Calculated results with some random noise added

Within approximate HSE06, an empty O lattice site and the Cl_O substitutional defect side by side in wurtzite ZnO in P63mc is found to have a location of ε(+3/+1) above the valence band edge of 1.39 eV.
Within approximate HSE06, a single In atom replacing Hf with Ba at a site normally held by Hf as its nearest neighbour in monoclinic HfO2 (remark: the host may rearrange around Ba_Hf–In_Hf(0); the host may rearrange around Ba_Hf–In_Hf(-1)) is found to have a 0/-1 level relative to the VBM of 0.63 eV.
The S_Si-S_Si pair in Si-I was studied in approximate HSE06, where its transition level above valence band (+2/+1) equals 0.52 eV.
Within approximate HSE06, B on Si's site next to interstitial H in zircon-type HfSiO4 is found to have a ε(+1/0) above the valence band maximum of 0.32 eV.
One Nb atom in place of a host Zr atom adjacent to Si occupying one Zr site in monoclinic ZrO2 was studied in approximate HSE06, where its energy of the +2/+1 transition above the valence band top equals 0.69 eV.
Within approximate HSE06, the nearest-neighbour pair of one Al atom in place of a host Si atom and the N_O substitutional defect in α-quartz SiO2 is found to have a transition level above valence band (+1/0) of 1.3 eV.
The 1NN complex of S occupying one N site with the Ga monovacancy in wurtzite GaN was studied in approximate HSE06 (remark: S_N–v_Ga can rearrange into a lower defect), where its -1/-2 level, VBM-referenced equals 2.2 eV.
Within approximate HSE06, C on O's site in A-type La2O3 (remark: the host may rearrange around C_O(+6); C_O(+6) may not be converged; the host may rearrange around C_O(+4)) is found to have a transition level above valence band (+6/+4) of 3.25 eV.
Within approximate HSE06, the Ge_Al-V_Al pair in α-Al2O3 (remark: Ge_Al–v_Al can rearrange into a lower defect) is found to have a (0/-1) level measured from the valence band maximum of 1.7 eV.
Interstitial N adjacent to the O interstitial in 4H-SiC in P63mc was studied in approximate HSE06 (remark: N_i–O_i can rearrange into a lower defect; at or just beyond a band edge in HSE06), where its -1/-3 thermodynamic level (from VBM) equals 3.15 eV.
Within approximate HSE06, a complex of the B vacancy and a single O atom replacing N at nearest-neighbour separation in bulk hexagonal BN is found to have a transition level above valence band (0/-1) of 2.01 eV.
Within approximate HSE06, the C_S-Re_Mo pair in bulk 2H-MoS2 is found to have a thermodynamic charge transition level (+1/0) from the valence band of 0.04 eV.